1. interface of Ga$_{0.3125}$Al$_{0.6875}$P with GaP$_{0.125}$As$_{0.875}$, coherently strained to (001)-oriented InP: ML-HSE06+SOC (remark: this method failed a lab check) valence-band edge of Al$_{0.6875}$Ga$_{0.3125}$P above that of GaAs$_{0.875}$P$_{0.125}$ -0.58 eV
2. interface of Ga$_{0.5}$In$_{0.5}$P with In$_{0.25}$Al$_{0.75}$As$_{0.4375}$Sb$_{0.5625}$, coherently strained to (110)-oriented Ge: ML-HSE06+SOC (remark: this method failed a lab check) valence-band edge of In$_{0.5}$Ga$_{0.5}$P above that of In$_{0.25}$Al$_{0.75}$As$_{0.4375}$Sb$_{0.5625}$ -1.01 eV
3. interface of Ga$_{0.25}$Al$_{0.75}$As with Ga$_{0.75}$In$_{0.25}$As, coherently strained to (001)-oriented In$_{0.375}$Al$_{0.625}$As: ML-HSE06+SOC (remark: this method failed a lab check) valence-band edge of Al$_{0.75}$Ga$_{0.25}$As above that of In$_{0.25}$Ga$_{0.75}$As -0.36 eV
4. interface of In$_{0.0625}$Al$_{0.5}$Ga$_{0.4375}$As$_{0.875}$P$_{0.125}$ with Ga$_{0.8125}$Al$_{0.1875}$As, coherently strained to (001)-oriented InP: ML-HSE06+SOC (remark: this method failed a lab check) valence-band edge of In$_{0.0625}$Al$_{0.5}$Ga$_{0.4375}$As$_{0.875}$P$_{0.125}$ above that of Al$_{0.1875}$Ga$_{0.8125}$As -0.21 eV
5. interface of Al$_{0.625}$In$_{0.375}$Sb with InSb$_{0.25}$P$_{0.75}$, coherently strained to (110)-oriented In$_{0.125}$Al$_{0.875}$Sb: ML-HSE06+SOC (remark: this method failed a lab check) valence-band edge of In$_{0.375}$Al$_{0.625}$Sb above that of InP$_{0.75}$Sb$_{0.25}$ 0.29 eV
6. interface of Ga$_{0.9375}$Al$_{0.0625}$As with InP, coherently strained to (001)-oriented InP: ML-HSE06+SOC (remark: this method failed a lab check) valence-band edge of Al$_{0.0625}$Ga$_{0.9375}$As above that of InP 0.57 eV
7. interface of Al$_{0.125}$Ga$_{0.875}$As$_{0.5}$P$_{0.5}$ with In$_{0.125}$Al$_{0.125}$Ga$_{0.75}$P, coherently strained to (001)-oriented GaAs: ML-HSE06+SOC (remark: this method failed a lab check) valence-band edge of Al$_{0.125}$Ga$_{0.875}$As$_{0.5}$P$_{0.5}$ above that of In$_{0.125}$Al$_{0.125}$Ga$_{0.75}$P 0.18 eV
8. Si0.875Ge0.125/Si0.21875Ge0.6875Sn0.09375 on Si0.5Ge0.5(001): ML-HSE06+SOC (remark: this method failed a lab check) valence-band edge of Si$_{0.875}$Ge$_{0.125}$ above that of Si$_{0.21875}$Ge$_{0.6875}$Sn$_{0.09375}$ -0.72 eV